Estimates for ideal, clean interfaces

| formula | functional | work of interfacial separation [J m⁻²] |
|---|---|---|
| Fm-3m Ir (111)/Pbcn W₂C (010) junction | ML-predicted r2SCAN+rVV10 | 5.72 |
| R-3m MoB2(01-12) on Pm-3m NdCd(110) | ML-predicted r2SCAN+rVV10 | 2.78 |
| Cmce LaOS (111)/Pnma BaBr₂ (001) junction | ML-predicted r2SCAN+rVV10 | 0.54 |
| R-3m LiPb (10-11)/Pm-3n V₃Ge (100) junction | ML-predicted r2SCAN+rVV10 | 2.1 |